Cu4Ag2Pd3 (Cmm2, no. 35), Ag/Pd site exchange, charge: 0 | ML-r²SCAN | energy to exchange two nearby atoms: -0.1 eV